Estimates, from a fitted model

ML-estimated band gap [eV]:
Rb3AlP2 = 1.58
Ca0.7Ba0.3TiO3 = 3.39
Cs2AgBi0.04Sb0.96Br6 = 2.14
Si0.9Ge0.1O2 = 7.74
In4SnSe7 = 1.76
La2MoSe0.1O4.9 = 1.05
Ba2Mg2B4O10 = 5.87
K0.7Rb0.3F = 10.24